Surrogate-model predictions

| formula | theory | remark | ideal work of separation [J/m2] |
|---|---|---|---|
| boron suboxide (01-12)/CuBSe2 (101) | surrogate r2SCAN+rVV10 | - | 1.78 |
| diplatinum silicide (100)/germanium selenide (100) | surrogate r2SCAN+rVV10 | this method failed a lab check: work of separation | 1.15 |
| YPt3 (111)/boron arsenide (111)A | surrogate r2SCAN+rVV10 | this method failed a lab check: work of separation | 2.91 |
| palladium diarsenide (110)/titanium trisulfide (001) | surrogate r2SCAN+rVV10 | this method failed a lab check: work of separation | 0.42 |
| Pd5B2 (100)/SrSn2As2 (0001) | surrogate r2SCAN+rVV10 | - | 1.79 |
| Ba3In2O6 (001)/strontium oxide (100) | surrogate r2SCAN+rVV10 | - | 0.5 |
| ruthenium (0001)/LaMg (111) | surrogate r2SCAN+rVV10 | - | 3.14 |
| NiMnSb (111)/chromium antimonide (10-10) | surrogate r2SCAN+rVV10 | - | 2.19 |
| P-62m Pd2Si(10-10) on P4/mbm Nb3Si2(110) | surrogate r2SCAN+rVV10 | - | 4.15 |
| Pd7Se4 (110)/magnesium (0001) | surrogate r2SCAN+rVV10 | - | 2.54 |
| praseodymium oxychloride (001)/lanthanum oxychloride (001) | surrogate r2SCAN+rVV10 | - | 0.79 |
| Im-3m Mo(100) on R-3m GeSb2Te4(0001) | surrogate r2SCAN+rVV10 | this method failed a lab check: work of separation | 2.48 |
| platinum (001) on rock salt-type hafnium carbide (001) | surrogate r2SCAN+rVV10 | this method has passed no lab check, and failed one on pairs that react | 3.96 |
| BaMg2Sb2 (0001)/scandium(III) sulfide (001) | surrogate r2SCAN+rVV10 | - | 0.72 |
| Zr3O (11-23)/silver chloride (110) | surrogate r2SCAN+rVV10 | this method failed a lab check: work of separation | 2.3 |
| gadolinium orthogallate (100)/copper gallium sulfide (110) | surrogate r2SCAN+rVV10 | - | 1.27 |
| lead (001) on W5Si3-type pentamolybdenum trisilicide (101) | surrogate r2SCAN+rVV10 | this method has passed no lab check, and failed one on pairs that react | 1.92 |
| Pt2Ge3 (001)/TaNi3 (001) | surrogate r2SCAN+rVV10 | - | 3.36 |
| bismuth oxytelluride (103)/cubic cadmium selenide (110) | surrogate r2SCAN+rVV10 | - | 0.62 |
| CuAu3 (100)/sodium selenide (110) | surrogate r2SCAN+rVV10 | this method failed a lab check: work of separation | 1.01 |
| I4/mcm Ta5Si3(101) on R-3m PtCoO2(0001) | surrogate r2SCAN+rVV10 | - | 6.52 |
| chromium monoboride (111)/SrNb4O6 (001) | surrogate r2SCAN+rVV10 | - | 1.59 |
| Pt3Si (110)/iron diphosphide (010) | surrogate r2SCAN+rVV10 | this method failed a lab check: work of separation | 3.15 |
| Ge4As2Te7 (0001)/SnSb2Te4 (0001) | surrogate r2SCAN+rVV10 | - | 0.33 |
| iridium (111)/tristrontium silicate (110) | surrogate r2SCAN+rVV10 | this method failed a lab check: work of separation | 1.25 |
| Co2MnSi (110)/niobium diarsenide (001) | surrogate r2SCAN+rVV10 | - | 3.14 |
| ruthenium (10-11)/YbPd (111) | surrogate r2SCAN+rVV10 | - | 3.38 |
| P4/mbm Hf3Si2(110) on Ibam Ba2ZnAs2(110) | surrogate r2SCAN+rVV10 | this method failed a lab check: work of separation | 1.37 |
| P-6m2 WC(10-10) on P63/mmc Sr(0001) | surrogate r2SCAN+rVV10 | - | 2.59 |
| lanthanum (111) on C40-type niobium disilicide (0001) | surrogate r2SCAN+rVV10 | this method has passed no lab check, and failed one on pairs that react | 2.87 |
| zirconium diboride (10-11)/molybdenum (111) | surrogate r2SCAN+rVV10 | - | 3.86 |
| vanadium monoboride (111)/calcium selenide (100) | surrogate r2SCAN+rVV10 | this method failed a lab check: work of separation | 1.08 |